Surrogate-model predictions

{"formula": "gallium nitride (GaN)", "case": "C–Hf complex (C_Ga–Hf_Ga)", "xc": "surrogate hybrid DFT (HSE06)", "remark": "shallow levels aren't counted", "(+/2+) thermodynamic transition level above the valence band edge [eV]": 2.68}
{"formula": "indium oxide (In₂O₃)", "sg": "Ia3̄", "case": "migration of the Re_In–V_In pair, bixbyite, -3 charge state", "xc": "ML-predicted DFT (r2SCAN)", "migration barrier [eV]": 2.69}
{"formula": "2H-tungsten diselenide", "case": "Cu–F complex (Cu_W–Fᵢ)", "xc": "surrogate hybrid DFT (HSE06)", "remark": "shallow levels aren't counted", "(-/0) thermodynamic transition level above the valence band edge [eV]": 0.35}
{"formula": "gallium phosphide (GaP)", "case": "Ge–vacancy complex (Ge_Ga–V_P)", "xc": "surrogate hybrid DFT (HSE06)", "binding energy Eb for Ge_Ga[+] + V_P[-] ⇌ (Ge_Ga–V_P)[0] (positive if bound) [eV]": 0.87}
{"formula": "4H-silicon carbide", "case": "defect pair of vanadium incorporated on the Si sublattice and vanadium incorporated on the Si sublattice", "xc": "ML-estimated hybrid DFT (HSE06)", "binding energy Eb for vanadium_Si[0] + vanadium_Si[0] ⇌ (vanadium_Si–vanadium_Si)[0] (positive if bound) [eV]": 0.48}
{"formula": "alpha-alumina", "case": "Se–Ti complex (Se_O–Ti_Al)", "xc": "surrogate hybrid DFT (HSE06)", "binding energy Eb for EF at the VBM (positive if bound) [eV]": -0.95}
{"formula": "cubic BAs", "sg": "F-43m", "case": "Li on B's site next to a vacancy of B", "xc": "surrogate hybrid DFT (HSE06)", "binding energy Eb for Li_B[0] + V_B[0] ⇌ (Li_B–V_B)[0] (positive if bound) [eV]": 1.54}
{"formula": "gallium arsenide (GaAs)", "case": "Ba–Li complex (Ba_Ga–Li_Ga)", "xc": "surrogate hybrid DFT (HSE06)", "remark": "shallow levels aren't counted", "(2-/-) thermodynamic transition level below the conduction band edge [eV]": 0.66}
{"formula": "m-hafnium oxide", "case": "defect pair of Ta incorporated on the Hf sublattice and vanadium in an interstitial position", "xc": "ML-estimated hybrid DFT (HSE06)", "binding energy Eb for Ta_Hf[+] + vanadiumᵢ[3+] ⇌ (Ta_Hf–vanadiumᵢ)[4+] (positive if bound) [eV]": -0.53}
{"formula": "calcium fluoride (CaF₂)", "sg": "Fm3̄m", "case": "As–Ti complex (As_Ca–Ti_Ca)", "xc": "ML-predicted hybrid DFT (HSE06)", "binding energy Eb for As_Ca[-] + Ti_Ca[+] ⇌ (As_Ca–Ti_Ca)[0] (positive if bound) [eV]": 1.2}
{"formula": "hafnium silicate (HfSiO₄)", "sg": "I4₁/amd", "case": "La–Mn complex (La_Hf–Mnᵢ)", "xc": "ML-hybrid DFT (HSE06)", "binding energy Eb for La_Hf[-] + Mnᵢ[4+] ⇌ (La_Hf–Mnᵢ)[3+] (positive if bound) [eV]": 1.96}
{"formula": "sinoite (disilicon dinitride oxide)", "case": "Ag–Y complex (Ag_Si–Y_Si)", "xc": "ML-estimated hybrid DFT (HSE06)", "binding energy Eb for Ag_Si[0] + Y_Si[+] ⇌ (Ag_Si–Y_Si)[+] (positive if bound) [eV]": 1.17}
{"formula": "CuAu-type InGaAs₂", "case": "Mo–Re complex (Mo_Ga–Re_Ga), an ordered alloy", "xc": "ML-estimated hybrid DFT (HSE06)", "binding energy Eb for Mo_Ga[+] + Re_Ga[0] ⇌ (Mo_Ga–Re_Ga)[+] (positive if bound) [eV]": 0.18}
{"formula": "β-gallium oxide", "case": "Cd–H complex (Cd_Ga–Hᵢ)", "xc": "ML-predicted hybrid DFT (HSE06)", "remark": "shallow levels aren't counted", "(0/+) thermodynamic transition level above the valence band edge [eV]": 0.57}
{"formula": "carbon (C)", "sg": "Fd3̄m", "case": "Agᵢ migration, diamond-cubic, neutral", "xc": "ML-estimated DFT (r2SCAN)", "migration barrier [eV]": 1.76}
{"formula": "low quartz (silica)", "case": "Mg–P complex (Mg_Si–P_O)", "xc": "estimated hybrid DFT (HSE06)", "binding energy Eb for Mg_Si[0] + P_O[+] ⇌ (Mg_Si–P_O)[+] (positive if bound) [eV]": 6.07}
{"formula": "InGaZnO4", "sg": "P2/m", "case": "Sn on In's site next to Sn on Zn's site, an ordered alloy", "xc": "surrogate hybrid DFT (HSE06)", "remark": "shallow levels aren't counted", "(2+/3+) thermodynamic transition level above the valence band edge [eV]": 2.76}
{"formula": "zinc oxide (ZnO)", "case": "In–N complex (In_Zn–Nᵢ)", "xc": "ML-predicted hybrid DFT (HSE06)", "remark": "shallow levels aren't counted", "(+/2+) thermodynamic transition level below the conduction band edge [eV]": 2.12}
{"formula": "HZO (HfZrO₄)", "sg": "Pc", "case": "Be–La complex (Be_Zr–La_Zr), an ordered alloy", "xc": "ML-hybrid DFT (HSE06)", "remark": "shallow levels aren't counted", "(-/0) thermodynamic transition level above the valence band edge [eV]": 0.98}
{"formula": "germanium (Ge)", "case": "Sn–Na complex (Sn_Ge–Naᵢ)", "xc": "estimated hybrid DFT (HSE06)", "binding energy Eb for neutral defects (positive if bound) [eV]": 0.04}
{"formula": "indium phosphide (InP)", "case": "Mo–vacancy complex (Mo_In–V_In)", "xc": "estimated hybrid DFT (HSE06)", "binding energy Eb for EF at midgap (positive if bound) [eV]": 1.57}
{"formula": "hexagonal La2O3", "sg": "P-3m1", "case": "Mo on La's site next to interstitial O", "xc": "ML-hybrid DFT (HSE06)", "remark": "shallow levels aren't counted", "(3-/2-) thermodynamic transition level above the valence band edge [eV]": 4.59}
{"formula": "bixbyite scandium oxide", "case": "C–vacancy complex (C_O–V_Sc)", "xc": "ML-predicted hybrid DFT (HSE06)", "binding energy Eb for neutral defects (positive if bound) [eV]": 8.1}
{"formula": "gold (Au)", "case": "migration of the Pt_Au–V_Au pair", "xc": "ML-estimated DFT (r2SCAN)", "migration barrier [eV]": 1.09}
{"formula": "silicon (Si)", "case": "As–Mg complex (As_Si–Mg_Si)", "xc": "ML-predicted hybrid DFT (HSE06)", "remark": "shallow levels aren't counted", "(-/0) thermodynamic transition level below the conduction band edge [eV]": 0.81}
{"formula": "monoclinic zirconia", "case": "Hf–P complex (Hf_Zr–P_O)", "xc": "surrogate hybrid DFT (HSE06)", "remark": "shallow levels aren't counted", "(-/2+) thermodynamic transition level above the valence band edge [eV]": 2.52}
{"formula": "beryllium oxide (BeO)", "sg": "P6₃mc", "case": "Crᵢ migration, wurtzite, +2 charge state", "xc": "ML-predicted DFT (r2SCAN)", "migration barrier [eV]": 1.88}
{"formula": "aluminum nitride (AlN)", "case": "Fe–Fe complex (Fe_Al–Fe_Al)", "xc": "surrogate hybrid DFT (HSE06)", "binding energy Eb for Fe_Al[-] + Fe_Al[0] ⇌ (Fe_Al–Fe_Al)[-] (positive if bound) [eV]": 0.28}
{"formula": "magnesium oxide (MgO)", "case": "vacancy–vacancy complex (V_Mg–V_Mg)", "xc": "surrogate hybrid DFT (HSE06)", "remark": "shallow levels aren't counted", "(0/+) thermodynamic transition level above the valence band edge [eV]": 0.08}
{"formula": "α-tin monoxide", "case": "B–Sb complex (B_Sn–Sb_Sn)", "xc": "ML-estimated hybrid DFT (HSE06)", "remark": "shallow levels aren't counted", "(+/2+) thermodynamic transition level above the valence band edge [eV]": 0.17}
{"formula": "2H-WS2", "sg": "P63/mmc", "case": "La on W's site next to Se on S's site", "xc": "ML-estimated hybrid DFT (HSE06)", "binding energy Eb for neutral defects (positive if bound) [eV]": 0.09}